These calculated values have been blurred a little, so none is exact.

Checked the approximate r²SCAN lowest energy found relative to the nearest pair (charge +2, 3.56 Å apart) for an Y–vacancy defect pair (YAl–VO) in α-aluminum(III) oxide (R-3c) and got 0.7 eV.
Approximate r²SCAN | F on O's site next to a vacancy of O in hexagonal La2O3 (P-3m1) | lowest energy found relative to the nearest pair (charge +3, 4.56 Å apart) | 0.0 eV
As for a N–P defect pair (NC–PC) in cubic diamond (carbon), the lowest energy found relative to the nearest pair (charge +2, 3.56 Å apart) with approximate r²SCAN comes out at about -0.12 eV.
The approximate r²SCAN prediction for the lowest energy found relative to the nearest pair (charge -3, 4.94 Å apart) of a Na–vacancy defect pair (NaSn–VSn) in tetragonal tin(II) oxide is 0.2 eV.
